Learned estimates of DFT results for possibly hypothetical materials.

When H<sub>3</sub>O<sub>5</sub>LiS (Pna2<sub>1</sub>, no. 33) is calculated with ML-HSE06, the predicted bandgap energy is 7.90 eV.